Estimates, from a fitted model

# ML-estimated Debye temperature [kelvin]; ML-estimated atomic volume [Å³/atom]; ML-estimated modulus of elasticity [gigapascals]; ML-estimated formation enthalpy [eV/atom]
Ba2Al4CdS9 is 275 24.5 52 -1.6
GaSe3 is 195 25.7 37 -0.48
chalcopyrite CdSiSb2 is 224 29.2 64 -0.03
LuV6Ge6 is 505 15.06 250 -0.44
SrGa2Au4 is 178 19.51 72 -0.46
Ba2RhWO6 is 360 13.49 160 -2.5
Gd3Cu is 173 28.1 45 -0.15
Be2Sc is 672 13.10 170 -0.24
Mo0.9Co0.1 is 425 15.12 310 0.01
Sr2Hf4O is 215 23.7 100 -0.8
AgTe2 is 167 27.2 43 -0.05
Tb7S6Cl9 is 245 23.8 65 -2.5
TmMnSi3 is 442 15.75 200 -0.52
RhSmS is 277 18.84 130 -1.5
EuPdAl3 is 304 19.71 110 -0.68
LiMn6P4 is 433 13.37 150 -0.61